Values estimated by a neural network for possibly hypothetical materials

We ran ML-r2SCAN on the (103) surface of ZrCuSnAs (P4/nmm) and found that its surface energy is 1.0 J/m2.